Q: What does ML-r2SCAN+rVV10 and HSE06 give for OsOCl2 [Immm]?
A: The static permittivity is 24.4.

Task: estimate the ML-r2SCAN+rVV10 and HSE06 result for HgSc2F6 [Fd-3m].
Answer: static permittivity 10.2

Q: What does ML-r2SCAN and r2SCAN+rVV10 give for CuFe2GaTe4 [I-42m]?
A: The static permittivity is 12.3.

Q: What does ML-r2SCAN and r2SCAN+rVV10 give for defect chalcopyrite magnesium gallium selenide?
A: The static permittivity is 8.6.

Task: estimate the ML-r2SCANh result for KSr2BiO5 [Immm].
Answer: static permittivity 15.1

Task: estimate the ML-r2SCAN meta-GGA result for Rb2LiVO4 [Cmc21].
Answer: static permittivity 7.1

Task: estimate the ML-r2SCAN meta-GGA result for Rb4WO5 [P-1].
Answer: static permittivity 9.0

Q: What does ML-r2SCAN+U and HSE06 give for NiTeO3 (nickel(II) tellurite) [P6_3]?
A: The static permittivity is 9.3.

Q: What does ML-r2SCANh give for Zr3MoGe4O12 [Pm]?
A: The static permittivity is 14.6.

Q: What does ML-r2SCAN+U and HSE06 give for Sr2NbSbO6 [C2/m]?
A: The static permittivity is 56.8.

Task: estimate the ML-r2SCAN+U and HSE06 result for BiSnO2Br [I4mm].
Answer: static permittivity 51.3

Task: estimate the ML-HSE06 hybrid DFT result for Hf2Gd2O7 [P2_1/m].
Answer: static permittivity 21.4

Q: What does ML-r2SCAN meta-GGA give for SrLaAlTiO6 [F-43m]?
A: The static permittivity is 39.6.

Q: What does ML-r2SCAN+rVV10 give for Be9Sb6As4P8 [P2_1]?
A: The static permittivity is 12.2.

Q: What does ML-r2SCANh give for TlPt3O4 [Fm-3m]?
A: The static permittivity is 15.6.

Task: estimate the ML-r2SCAN meta-GGA result for Ba3InFeO6 [R3m].
Answer: static permittivity 17.1

Task: estimate the ML-DFT-LDA result for NaLaScSbO6 [Pc].
Answer: static permittivity 20.3

Task: estimate the ML-r2SCAN meta-GGA result for Ca2SiO4 (calcium orthosilicate) [P2_12_12_1].
Answer: static permittivity 9.3

Q: What does ML-r2SCAN meta-GGA give for SnP10Se [P2_1/m]?
A: The static permittivity is 13.3.

Q: What does ML-r2SCAN+U and HSE06 give for MnReO4 [P1]?
A: The static permittivity is 22.2.

Q: What does ML-r2SCAN+U and HSE06 give for CdNpF6 [R-3m]?
A: The static permittivity is 6.7.

Q: What does ML-r2SCAN+rVV10 and PBEsol+U give for SrCa3P2Se4S5 [P2_1/m]?
A: The static permittivity is 11.3.

Q: What does ML-HSE06 hybrid DFT give for LaTmAlCrO6 [P1]?
A: The static permittivity is 19.3.

Q: What does ML-r2SCAN meta-GGA give for Cu4ZrSe4 [I-42m]?
A: The static permittivity is 9.8.